Machine-learning estimates, not calculations

Formula & Theory & Remark & Work of separation W_sep [J/m^2] \\
\hline
trigonal SiO2(10-11) covered by orthorhombic Si2CN4(100) & ML-r²SCAN+rVV10 & - & 3.23 \\
SrMoO4(112) with a Rh(001) overlayer & ML-r²SCAN+rVV10 & this method failed a lab check: a work of adhesion's change between two substrates & 1.03 \\
cubic Rh(111) covered by orthorhombic Ti9Se2(010) & ML-r²SCAN+rVV10 & - & 3.85 \\
cubic YB12(110) covered by hexagonal NiSb(10-10) & ML-r²SCAN+rVV10 & - & 2.13 \\
cubic Co(111) covered by cubic HoRh(100) & ML-r²SCAN+rVV10 & - & 3.84 \\
GaSe(0001) (P-6m2) covered by tetragonal In(001) & ML-r²SCAN+rVV10 & this method failed a lab check: work of separation & 0.34 \\
Cmcm CaAg(010) on P6222 NbSi2(10-10) & ML-r²SCAN+rVV10 & - & 2.09 \\
orthorhombic RuB2(110) covered by hexagonal Tl(10-11) & ML-r²SCAN+rVV10 & - & 1.59 \\
tetragonal NbGa3(001) covered by orthorhombic Ir3Si4(100) & ML-r²SCAN+rVV10 & - & 3.02 \\
Fm-3m TiN(100) on Pnma GdAlO3(001) & ML-r²SCAN+rVV10 & this method failed a lab check: work of separation & 1.51 \\
Pm-3m KZnF3(100) on P-3m1 Sm2O2Se(01-11) & ML-r²SCAN+rVV10 & - & 1.01 \\
tetragonal PbTiO3(100) covered by orthorhombic PtGe(001) & ML-r²SCAN+rVV10 & this method failed a lab check: work of separation & 1.18 \\